compound	space group	system	functional	vacuum work function [eV]
cubic V6PdSn(312) slab	Pm-3, cubic	-	ML-r2SCAN	4.0
Pt2ScInTe5	P3m1	(10-13) surface	ML-r2SCAN+rVV10	4.9
hexagonal tungsten digermanide(10-13) slab	P6222, hexagonal	-	ML-r2SCAN	4.5
TaMnNbGe6	P4/mmm	(111) surface	ML-r2SCAN	4.4
hexagonal CrGe4S8(10-10) slab	P63/mmc, hexagonal	-	ML-r2SCAN	5.2
hexagonal Pt3Ag3Ga(0001) slab	P-6m2, hexagonal	-	ML-r2SCAN	4.7
tetragonal Hf2NbAu2(001) slab	I4/mmm, tetragonal	-	ML-r2SCAN	4.7
monoclinic Fe4Al13(100) slab	C2/m, monoclinic	-	ML-r2SCAN	4.1
LaZnAl	Imm2	(010) surface	ML-r2SCAN	2.8
Li2ZnSn	F-43m	(100) surface	ML-r2SCAN	3.3
orthorhombic NdCeSe(110) slab	Pnma, orthorhombic	-	ML-r2SCAN	2.8
tetragonal V2Zn(112) slab	I4/m, tetragonal	-	ML-r2SCAN	4.0